Estimates from a network trained on simulations (not first-principles results).

[ML-r2SCAN] Co2Si contact to CdS(0001): interfacial energy = 1.36 J/m²